orthorhombic Pd6MoSc5 [Immm] was studied in ML-r²SCAN, where its ħω_p equals 3.6 eV.

tetragonal Lu2Cu2Ag [P4/mbm] was studied in an ML model of the bands' velocities (r²SCAN, with PBEsol's spin-orbit correction), where its r2SCAN plasma frequency equals 4.2 eV.

monoclinic Mg3Mo2Pt18Au [P2_1/m] was studied in ML-r²SCAN, where its ħω_p equals 3.0 eV.

orthorhombic Hf3Ti3In2CN4 [Fmm2] was studied in ML-r²SCAN, where its ħω_p equals 3.5 eV.

Within ML-r²SCAN, triclinic Ni2PdS4 [P-1] is found to have a ħω_p of 2.5 eV.

Mg7In7GaSb8 [Pmm2] was studied in ML-r²SCAN+rVV10, where its ħω_p equals 2.2 eV.

tetragonal Hf3Ge6Ru13Pt [I4_1/amd] was studied in ML-r²SCAN, where its ħω_p equals 2.4 eV.

Within ML-r²SCAN, orthorhombic Au3Mg [Immm] is found to have a ħω_p of 7.7 eV.

Within ML-r²SCAN, orthorhombic Hf4Ru3Zn [Pmmm] is found to have a ħω_p of 3.3 eV.

Within ML-r²SCAN+rVV10, Hf2Cr3Te [Cm] is found to have a ħω_p of 1.8 eV.

cubic HfNi2Zn [Fm-3m] was studied in ML-r²SCAN, where its ħω_p equals 5.4 eV.

cubic LiAl2O4 [Fd-3m] was studied in ML-r²SCAN, where its ħω_p equals 1.6 eV.